Within ML-r2SCAN+rVV10 with HSE06 band edges, Pt(111) on Li3PO4(010) (lithiophosphate structure) is found to have a φ$_{Bn}$ of 5.1 eV.
Within ML-r2SCAN+rVV10 with HSE06 band edges, a film of K (110) on Ta$_{3}$N$_{5}$ (110) is found to have a φ$_{Bn}$ of -0.1 eV.
Ru(0001) on SnO2(100) (rutile structure) was studied in ML-r2SCAN+rVV10 with HSE06 band edges, where its φ$_{Bn}$ equals 0.1 eV.
a film of Mo (110) on SnO$_{2}$ (100) was studied in ML-r2SCAN+rVV10 with HSE06 band edges, where its φ$_{Bn}$ equals -0.5 eV.
Re(0001) on BaO-ended BaTiO3(001) (cubic perovskite structure) was studied in ML-r2SCAN+rVV10 with HSE06 band edges, where its φ$_{Bn}$ equals 2.0 eV.
a film of CuZn (110) on LiGaO$_{2}$ (010) was studied in ML-r2SCAN+rVV10 with HSE06 band edges, where its φ$_{Bn}$ equals 1.7 eV.
a film of Ag (111) on Mg-terminated KMgF$_{3}$ (001) was studied in ML-r2SCAN+rVV10 with HSE06 band edges, where its φ$_{Bn}$ equals 4.7 eV.
Sb(0001) on Zr-ended SrZrO3(101) (orthorhombic perovskite structure) was studied in ML-r2SCAN+rVV10 with HSE06 band edges, where its φ$_{Bn}$ equals 2.8 eV.
a film of Na (110) on corundum-type Ga$_{2}$O$_{3}$ (0001) was studied in ML-r2SCAN+rVV10 with HSE06 band edges, where its φ$_{Bn}$ equals 0.4 eV.
Re(0001) on CaMoO4(001) (scheelite structure) was studied in ML-r2SCAN+rVV10 with HSE06 band edges, where its φ$_{Bn}$ equals 0.8 eV.
a film of Bi (0001) on Ta$_{2}$O$_{5}$ (111) was studied in ML-r2SCAN+rVV10 with HSE06 band edges, where its φ$_{Bn}$ equals 1.1 eV.
a film of Pt (001) on MgO (001) was studied in ML-r2SCAN+rVV10 with HSE06 band edges, where its φ$_{Bn}$ equals 4.2 eV.